a Cu₃GaLaO₆(11-23) slab [R3m] was studied in ML-DFT-r2SCAN, where its surface energy equals 0.92 J/m2. Within ML-r2SCAN+rVV10 with HSE06 band edges, Re(0001) bonded to BeAl₂O₄(101) is found to have a Φ_Bn of 4.55 eV.